compound  functional  remark  rigid work of separation [J/m²]
crystalline IrTa/a-Al₂O₃ stack  ML-DFT (r2SCAN)  a learned potential made the glass  3.35
crystalline CdPd/a-Al₂O₃ stack  ML-DFT (r2SCAN)  a learned potential made the glass  0.89